Estimated by a model fitted to DFT

tetragonal Sr2Nb5O9(001) on top of tetragonal La2BiO2(101) by surrogate r²SCAN+rVV10 → W_sep 1.1 J m⁻²
cubic LiZn(110) on top of rhombohedral PtCoO2(0001) by surrogate r²SCAN+rVV10 → W_sep 4.7 J m⁻²